Predictions of a model fitted to DFT (not simulated directly).

Formula; Symmetry; System; Theory; Remark; Result
1L-ZrS3/Fe (110); -; -; ML-r2SCAN+rVV10; -; unrelaxed work of separation 3.64 J/m²
X2 oxyorthosilicate-type Y2SiO5 (−111)/Ti (0001) interface; -; -; ML-r2SCAN+rVV10 with HSE06 band edges; -; electron barrier 1.91 eV
MoMnNa4F12; Cc; -; ML-r2SCAN+U; -; estimated band gap 1.32 eV
ZrRh3 (100)/hexagonal BN (0001); -; -; ML-r2SCAN+rVV10; this method failed a lab check; work of separation 0.77 J/m²
glassy Hf22.2Mg10.5La4.9O62.3; -; -; ML-r2SCAN+rVV10; a learned potential made the glass; density 7.72 g/cm³
Si2BAs; P-4; -; ML-r²SCAN; -; plasma frequency 1.28 eV
CaSO3; Cmcm; -; ML-r²SCAN; -; formation energy -2.25 eV/atom
SnGe7Te8; R3m; Ge–Sn antisite pair, charge: 0; ML-r2SCAN+rVV10; -; energy to exchange two nearby atoms -0.08 eV
BaGe on ZnTe(110); -; -; ML-r²SCAN; -; interface energy -1.09 J/m²
Sr8Hf3Si5O24; I4/mmm; (102) surface; ML-r²SCAN; -; surface energy 1.44 J/m2
SiGe (001)–Ir interface; -; -; ML-r2SCAN with HSE06 band edges; this method failed a lab check; electron barrier 0.80 eV
Na8SnGe7Ni12; R3; -; ML-r²SCAN; -; bulk modulus 66 GPa